Predictions of a model fitted to DFT for known or invented materials (not first-principles results).

ML-r2SCAN+rVV10 run on La6AsTe3S2 [C2/m], (101) surface finished: work function = 2.7 eV
ML-r²SCAN run on InGa2Ge3 [Pmmm] finished: mean linear thermal expansion at 300 K = 12 ppm/K
ML-GW (G0W0 from r2SCAN) run on Gd4Sc3BiO12 [C2] finished: predicted band gap = 5.0 eV
ML-r²SCAN run on Ni2Zn [P2/m], (110) surface finished: work function = 4.6 eV
ML-r²SCAN run on Mo host with Ba solute at T = 700 K finished: free energy of segregation to grain boundaries = -2.5 eV
ML-r²SCAN run on Tl2Si2O5 [Fm-3], (100) surface finished: ionization energy = 5.8 eV
ML-r2SCAN+rVV10 run on RaGa2As2O7 [R32], (01-12) surface finished: surface energy = 0.8 J/m2
ML-r2SCAN+rVV10 run on amorphous Hf0.6Ti0.3Ge0.1O2 (remark: a learned potential made the glass) finished: Young's modulus = 133 GPa
ML-r2SCAN+rVV10 run on Mg3Li2Sn2P4 [P-3m1] finished: shear modulus = 29 GPa
ML-r²SCAN run on Ga2Sr5 [I4/m], (110) surface finished: ionization energy = 2.3 eV
ML-G0W0 with spin-orbit coupling run on AgScZrS4 [Imma] finished: predicted band gap = 1.5 eV
ML-HSE06 run on SrTiO3 [P4mm], (110) surface, from the bulk band edges finished: ionization energy = 7.1 eV
ML-r²SCAN run on PdB3 [P63/mmc] finished: energy of formation = 0.2 eV/atom
ML-r²SCAN run on Ca2SnO4 (calcium orthostannate) [Pbam], at 300 K finished: isotopically pure lattice thermal conductivity = 12 W/(m K)
ML-r2SCANh run on Bi2Ge3O9 [P3c1] (remark: without LO-TO splitting) finished: top optical phonon = 875 cm-1
ML-r2SCAN and r2SCAN+rVV10 run on Rb2LiAgTe2Cl12 [P321] finished: electronic permittivity = 3.3
ML-r²SCAN run on Cd(BF4)2 [P3_2] finished: predicted band gap = 6.5 eV
ML-RPBE run on TiNb5Ir2 [P-4m2], (001) surface finished: adsorption energy of H by RPBE = -0.8 eV
an ML model of a dielectric-dependent hybrid + spin-orbit coupling run on PbSnO3/BaTi0.25Hf0.75O3 heterostructure grown on YScO3(001) (remark: this method failed a lab check) finished: electron barrier from the first layer into the second = 0.6 eV
ML-r2SCAN+rVV10 with HSE06 band edges run on Cd(0001) bonded to monazite-type LaPO4(001) finished: electron barrier = 2.8 eV
ML-r²SCAN run on LiPd6Zn [Fm-3m], (111) surface finished: surface energy = 1.3 J/m2
ML-r2SCAN+rVV10 run on Ni(001) on TiSi2(111) (C49 structure) (remark: this method failed a lab check) finished: work of separation = 4.3 J/m²
ML-r²SCAN run on Ti2MnCrTe [Cm] finished: predicted band gap = 0.0 eV
ML-r2SCAN+rVV10 run on Pm-3n Nb3Pt(110) on Fm-3m HfO2(110) (remark: this method failed a lab check) finished: work of separation = 2.8 J/m²